PoTe15O48 [R-3], neutral Te vacancy, Te-rich by ML-DFT-r2SCAN => ΔEf 9.53 eV
interface between CaSi and O-terminated diamond(110) by ML-DFT-r2SCAN => interface energy E_int -2.77 J/m2
K2MgTiSe3S [Pmmm, no. 47] by ML-DFT-r2SCAN => r2SCAN electronic dielectric constant 4.77
bilayer of Mn3SiTe6 by ML-r²SCAN+rVV10 (remark: this method failed a lab check) => W_sep 0.377 J/m2